## TaTiSe4 [P-6m2]
ML-r2SCAN+rVV10 results
second-order elastic constant C33: 41 GPa